At the ML-r2SCAN+rVV10 level, HfSiS/single-layer ZrS2 shows a unrelaxed work of separation of 0.3 J/m².
At the ML-HSE06 level, the (10-12) surface of LaSc(VO4)2 (space group P-3m1) (from the bulk band edges) shows an ionization potential of 8.4 eV.